Machine-learning estimates, not calculations

Y(0001) on NbSi2(0001) (C40 structure)
functional: ML-predicted r2SCAN+rVV10
remark: this method has passed no lab check, and failed one on pairs that react
work of separation (WoS): 3.21 J m-2